Be4Zn3CoSe5S3 [R3], Al on Zn's site by an ML model of the study of a defect (r²SCAN, against HSE06's band edges) (remark: further charges may be stable) -> E_f(defect) at EF = (EV + EC)/2 for the most favorable chemical potentials 0.4 eV
Sr4RhTaO8 (strontium rhodium tantalum oxide) [Cmmm], N_O, growth conditions giving the lowest defect formation energy by ML-r²SCAN with HSE06 band edges (remark: further charges may be stable) -> defect formation energy at mid-gap 2.3 eV
SrCuIrO6 (strontium copper iridium oxide) [C2], Ir_Sr, growth conditions giving the lowest defect formation energy by ML-r²SCAN with HSE06 band edges (remark: further charges may be stable) -> defect formation energy at mid-gap 2.5 eV
Ag23SbBAs7S32 [Cm], Li on Ag's site, in the growth that favours it most by ML-r²SCAN+rVV10 with HSE06 band edges (remark: further charges may be stable) -> defect formation energy at mid-gap 0.0 eV
SrZnO2 (strontium zinc oxide) [Pnma], Cl_O, growth conditions giving the lowest defect formation energy by ML-r²SCAN with HSE06 band edges (remark: further charges may be stable) -> defect formation energy at mid-gap 1.0 eV
ZnAlSbTe [R3m], Li_Zn, growth conditions giving the lowest defect formation energy by ML-r²SCAN+rVV10 with HSE06 band edges (remark: further charges may be stable) -> defect formation energy at mid-gap 0.1 eV
KNb3O8 [Cmcm], Mo on Nb's site, in the growth that favours it most by ML-r²SCAN with HSE06 band edges (remark: further charges may be stable) -> defect formation energy at mid-gap -1.4 eV
MgAl2SiN4 [I-42m], Cr_Mg, growth conditions giving the lowest defect formation energy by ML-r²SCAN with HSE06 band edges (remark: further charges may be stable) -> defect formation energy at mid-gap 0.6 eV
Ga4SiO8 [C2/m], Si_Ga, growth conditions giving the lowest defect formation energy by ML-r²SCAN with HSE06 band edges (remark: further charges may be stable) -> defect formation energy at mid-gap -0.7 eV
BaMnTaN3 (barium manganese tantalum nitride) [P4/mcc], N_i, growth conditions giving the lowest defect formation energy by ML-r²SCAN with HSE06 band edges (remark: further charges may be stable) -> defect formation energy at mid-gap 2.2 eV
Ca2SnS4 (calcium tin sulfide) [C2], Ca_Sn, growth conditions giving the lowest defect formation energy by ML-r²SCAN with HSE06 band edges (remark: further charges may be stable) -> defect formation energy at mid-gap 2.1 eV
argyrodite Ag7PS6, H_i, growth conditions giving the lowest defect formation energy by ML-r²SCAN with HSE06 band edges (remark: further charges may be stable) -> defect formation energy at mid-gap 1.0 eV
In2Ti2O7 [C2/m], Er on In's site, in the growth that favours it most by ML-r²SCAN with HSE06 band edges (remark: further charges may be stable) -> defect formation energy at mid-gap 0.2 eV
MgHgZn2S4 [I-42m], Al on Zn's site, in the growth that favours it most by ML-r²SCAN with HSE06 band edges (remark: further charges may be stable) -> defect formation energy at mid-gap -0.1 eV
YFeO2 (yttrium iron oxide) [R-3m], O_i, growth conditions giving the lowest defect formation energy by ML-r²SCAN with HSE06 band edges (remark: further charges may be stable) -> defect formation energy at mid-gap 0.4 eV
BaZn2(AsO4)2 [P21/c], Er_Ba, growth conditions giving the lowest defect formation energy by ML-r²SCAN with HSE06 band edges (remark: further charges may be stable) -> defect formation energy at mid-gap 1.4 eV
SnSi2O5 [P21/c], Sn_i, growth conditions giving the lowest defect formation energy by ML-r²SCAN with HSE06 band edges (remark: further charges may be stable) -> defect formation energy at mid-gap 2.7 eV
ordered Ga0.75Al0.25N [Pm], Na_i by an ML model of the study of a defect (r²SCAN, against HSE06's band edges) (remark: further charges may be stable) -> E_f(defect) at EF = (EV + EC)/2 for the most favorable chemical potentials 3.9 eV
CuAgB2S4 [I-42d], V_B, growth conditions giving the lowest defect formation energy by ML-r²SCAN+rVV10 with HSE06 band edges (remark: further charges may be stable) -> defect formation energy at mid-gap 1.0 eV
Cd2Ge2AsP3 [Pc], Cd vacancy, in the growth that favours it most by ML-r²SCAN with HSE06 band edges (remark: further charges may be stable) -> defect formation energy at mid-gap 1.6 eV
ordered Cd0.2Zn0.8Te [I-4m2], Zn_Cd, growth conditions giving the lowest defect formation energy by ML-r²SCAN with HSE06 band edges (remark: further charges may be stable) -> defect formation energy at mid-gap 0.0 eV
Sn3O4 (tin oxide) [P42/mbc], N_O, growth conditions giving the lowest defect formation energy by ML-r²SCAN with HSE06 band edges (remark: further charges may be stable) -> defect formation energy at mid-gap 1.4 eV
HfS2 (hafnium sulfide) [R-3m], Al_Hf, growth conditions giving the lowest defect formation energy by ML-r²SCAN+rVV10 with HSE06 band edges (remark: further charges may be stable) -> defect formation energy at mid-gap 0.9 eV
LuTaO4 (lutetium tantalum oxide) [P2/c], Sc_i by an ML model of the study of a defect (r²SCAN, against HSE06's band edges) (remark: further charges may be stable) -> E_f(defect) at EF = (EV + EC)/2 for the most favorable chemical potentials 1.1 eV